Surrogate-model predictions

## tantalum oxynitride (100) (P2₁/c)/NiSi₃P₄(100) (I4̄2m) stack
ML-predicted r2SCAN+rVV10 results
work of separation (WoS): 1.2 J/m²

## beryllium oxide (112̄0)/lead(111) interface
ML-predicted r2SCAN+rVV10 results
remark: this method failed a lab check: a work of adhesion's change between two substrates
interfacial cleavage energy: 0.37 J/m²